Estimates for ideal, clean interfaces

| Compound | Theory | Remark | Interfacial work of separation [J/m²] |
|---|---|---|---|
| I4/mcm Hf₂Si(211)/I-43d Cu₁₅Si₄(110) stack | ML-estimated r²SCAN+rVV10 | - | 3.61 |
| P63/mcm Ti5Si3(0001) on R-3m KErTe2(0001) | ML-estimated r²SCAN+rVV10 | this method failed a lab check: work of separation | 0.86 |
| P2₁3 RhSi(100)/Fm-3m ZrB₁₂(100) stack | ML-estimated r²SCAN+rVV10 | - | 2.62 |
| P63/mmc Mg(0001) on F-43m ZnSe(100) | ML-estimated r²SCAN+rVV10 | this method failed a lab check: work of separation | 0.7 |
| Fm-3m Ag(111)/R-3m CuRhO₂(01-12) stack | ML-estimated r²SCAN+rVV10 | this method failed a lab check: work of separation | 1.57 |
| Pm-3m PrCd(110)/Cmcm YSi(111) stack | ML-estimated r²SCAN+rVV10 | - | 1.88 |
| P2₁/c SrNb₂O₆(010)/R-3c LaAlO₃(10-14) stack | ML-estimated r²SCAN+rVV10 | - | 1.94 |
| I4/mcm Mo₅Si₃(101)/Fm-3m Pb(110) stack | ML-estimated r²SCAN+rVV10 | - | 2.09 |